Estimates, from a fitted model

Columns: ML-estimated total thermal conductivity [W/(m K)]; ML-estimated atomic volume [Å³/atom]; ML-estimated formation energy [eV per atom]
KSm(TeO₄)₂ 2.48, 14.5, -1.94
Ba3Rb3Cr3Te2O15 1.75, 14.7, -2.29
Sr₂.₄Ca₀.₆Al₂As₄ (strontium calcium aluminum arsenide) 1.34, 26, -1.07
CaGeI₆ 0.59, 40, -0.81
La₀.₉₈In₀.₀₂Cu₁.₂₅As₂ (lanthanum indium copper arsenide) 8.2, 20, -0.85
P2₁3 NiBS 16.0, 11.2, -0.32
Ba₂HfMg₂Si₃ (barium hafnium magnesium silicide) 1.87, 25, -0.47
TlCN₂ 2.57, 16.6, 0.30